Estimates only: a machine-learned model predicted what each named method would give, and no value below is a calculation or measurement. Some random noise has been added.

For the segregation energy (dopant energy at the best interface site minus that inside the semiconductor) of the Ta_i defect in the interfacial region of Pt/Ge(111) (remark: an idealized interface), estimated DFT (r2SCAN) yields -3.8 eV.
The estimated hybrid DFT (HSE06) pair binding energy (neutral pair from neutral constituents, positive = bound) for an antimony dopant on an arsenic site next to a sodium interstitial defect in cubic BAs (F4̄3m, cubic) is 0.28 eV.
For the association energy for neutral pair from neutral constituents (positive if bound) of a defect pair of Sr at the Hf position and N at the O position in o-hafnium(IV) oxide (Pca21), estimated hybrid DFT (HSE06) yields 1.04 eV.
At the estimated DFT (r2SCAN) level, the bulk-to-interface segregation energy for an interstitial manganese atom at the boundary between Ge(110) and a film of CoSi2 (remark: an idealized interface) is -4.5 eV.
The segregation energy (final minus initial energy as the dopant leaves the semiconductor interior for the best interface site) that estimated DFT (r2SCAN) assigns to the nitrogen interstitial at an interface site in the Ba (bcc)/Si(001) stack (remark: an idealized interface) is -2.7 eV.
For a pair made of the aluminum interstitial and a substitutional germanium atom (Al$_\text{i}$–Ge$_\text{Si}$) in Si (silicon), the complex binding energy (neutral pair from neutral constituents, isolated defects minus complex) expected from estimated hybrid DFT (HSE06) is 0.1 eV.
For reference, the estimated hybrid DFT (HSE06) binding energy (positive if they attract) (between neutral defects) for a pair made of a selenium-on-nitrogen substitution and a selenium-on-nitrogen substitution in aluminum nitride is about 0.3 eV.
Estimated hybrid DFT (HSE06) puts the total binding energy for a vacancy with one In and three Sn on neighbouring lattice sites in Si-I (remark: all defects neutral) at 3.8 eV.
If you need the relaxed separation work for Hf-terminated aluminium diboride-structured HfB2(0001) coated with Ru(0001), with an amount of hydrogen equivalent to 0.33 ML at the boundary (remark: this method has passed no lab check, and failed one on pairs that react), estimated r2SCAN+rVV10 gives 4.5 J/m².
For reference, the estimated hybrid DFT (HSE06) interstitial trapping energy for the defect in Si made by adding an extra niobium atom between lattice sites to a dopant-vacancy complex of composition Se3V (remark: all defects neutral) is 1.66 eV.
If you need the binding energy (positive if they attract) (between neutral defects) for Ni on Si's site next to Zr on Si's site in zinc-blende SiGe (F-43m, an ordered alloy), estimated hybrid DFT (HSE06) gives 1.1 eV.
If you need the relaxed separation work (lower of the values for leaving the impurity on the film or on the substrate) for Pt(001) on fluorite-structured SrF2(111) with 4.3 atoms/nm² of hydrogen between them (remark: this method failed a lab check: a work of adhesion's change between two substrates), estimated r2SCAN+rVV10 gives 0.4 J/m².
As for the Be(0001)/Mo-terminated rhombohedral MoB2-structured MoB2(0001) boundary decorated with 1.1e15 atoms/cm² of hydrogen (remark: this method has passed no lab check, and failed one on pairs that react), the relaxed adhesion energy (work per area to split the interface, minimized over which surface keeps the impurity) with estimated r2SCAN+rVV10 comes out at 2.41 J/m².
For the work of adhesion (energy per area to part the interface into relaxed surfaces, leaving the impurity where the energy is lower) for Mo(110) deposited over 6.5 atoms of nitrogen per square nanometre on A-type sesquioxide-structured La2O3(0001) (remark: this method failed a lab check: a work of adhesion's change between two substrates), the estimated r2SCAN+rVV10 value is 1.6 J/m².
For the centre in single-layer WS2 resulting from the capture of one silver atom adsorbed on the sheet by the W monovacancy, estimated hybrid DFT (HSE06) gives the pair binding energy (neutral charge states, negative if unbound) as about 2.8 eV.
Method: estimated hybrid DFT (HSE06); property: association energy for neutral pair from neutral constituents (positive = bound); structure: La on Ge's site next to Sc on Ge's site in zinc-blende SiGe (F-43m, an ordered alloy); value: 1.5 eV.
In the estimated hybrid DFT (HSE06) description of the Ni_Ge–Ta_i complex in zinc-blende Si0.5Ge0.5 (chemically ordered alloy), the binding energy (positive if they attract) (between neutral defects) is about 2.4 eV.
If estimated DFT (r2SCAN) is used for Ir(111) on rutile-structured OsO2(110) with sulfur at a coverage of 0.20 ML between them (remark: not checked against measurements), the resulting work of separation (relaxed, with the impurity staying on whichever surface gives the lower energy) is 1.0 J/m².
